# Surrogate-model predictions for materials that may not exist (not calculations)

With ML-DFT (r2SCAN), we obtain for Y₂Hf₃AlAs₅Pt₃ [P-3m1] a formation energy of -1.17 eV per atom.